Rough figures, taken from calculations and perturbed at random

## α-Al2O3, C at an Al site
approximate HSE06 results
+3/+2 level below the conduction band minimum: 7.79 eV

## cuprite Cu2O, Cl on O's site next to N on O's site
approximate HSE06 results
remark: Cl_O–N_O can rearrange into a lower defect
energy of the +1/0 transition below the conduction band bottom: 2.35 eV

## bixbyite Y2O3, F in place of one O atom paired with substitutional N on the O sublattice
approximate HSE06 results
+3/+1 thermodynamic level below the CBM: 3.98 eV

## cubic ZnS, Cl_S-V_S pair
approximate HSE06 results
remark: the host may rearrange around Cl_S–v_S(0); the host may rearrange around Cl_S–v_S(-1)
transition level below conduction band (0/-1): 0.78 eV

## zinc-blende CdTe, nearest-neighbor pair of In substituting for Cd and In substituting for Cd
approximate HSE06 results
energy of the +2/0 transition below the conduction band bottom: 0.35 eV

## wurtzite GaN, complex of Mn at a Ga site and Sn replacing a Ga atom
approximate HSE06 results
transition level below conduction band (+2/+1): 2.7 eV

## α-quartz GeO2 in P3121, fluorine at an oxygen site paired with a germanium vacancy
approximate HSE06 results
remark: F_O–v_Ge(-3) may not be converged; F_O–v_Ge can rearrange into a lower defect
-1/-3 level below the conduction band minimum: 1.07 eV

## monoclinic HfO2 in P21/c, complex of a single F interstitial and the Si-on-Hf substitution at nearest-neighbour separation
approximate HSE06 results
remark: the host may rearrange around Si_Hf–F_i(0); Si_Hf–F_i can rearrange into a lower defect
0/-1 thermodynamic level below the CBM: 4.28 eV

## monoclinic ZrO2, N replacing an O atom paired with a Nb_Zr substitution
approximate HSE06 results
remark: N_O–Nb_Zr(+5) may not be converged
energy of the +5/+3 transition below the conduction band bottom: 3.57 eV

## HfZrO4 in Pc, Sr on Hf's site next to Sr on Hf's site, an ordered alloy
approximate HSE06 results
remark: the host may rearrange around Sr_Hf–Sr_Hf(+1); a lower state of Sr_Hf–Sr_Hf(+1) may be missing; the host may rearrange around Sr_Hf–Sr_Hf(0)
CBM-referenced depth of ε(+1/0): 5.25 eV

## rock-salt MgO, Ga_Mg substitutional defect and a vacant O site on neighbouring sites
approximate HSE06 results
0/-1 transition level relative to the CBM (downward): 0.65 eV

## α-quartz SiO2 in P3221, 1NN complex of one Mg atom in place of a host Si atom with one Hf atom in place of a host Si atom
approximate HSE06 results
remark: the host may rearrange around Hf_Si–Mg_Si(0)
depth of the 0/-1 level below the CBM: 4.3 eV

## w-AlN, vacant N site next to a single Y atom replacing Al
approximate HSE06 results
depth of the +1/0 level below the CBM: 2.04 eV

## β-Si3N4, interstitial O
approximate HSE06 results
transition level below conduction band (+1/0): 5.68 eV

## zinc-blende BAs, V_B vacancy
approximate HSE06 results
0/-1 level below the conduction band minimum: 0.73 eV

## hexagonal La2O3, single N atom replacing O as a nearest neighbour of an empty O lattice site
approximate HSE06 results
remark: a level of N_O–v_O may be missing
+1/0 thermodynamic level below the CBM: 1.4 eV